Predictions of a model fitted to DFT for possibly hypothetical materials (not first-principles results)

With ML-r²SCAN, we obtain for tetragonal La4Ga2Ge3P3Pd8 in No. 115 a volume of 18.9 Å³ per atom.